Properties predicted by machine learning

ML-r2SCAN meta-GGA run on intermetallic Zn5Ga (010) in C2/m finished: γ_surf = 0.66 J/m^2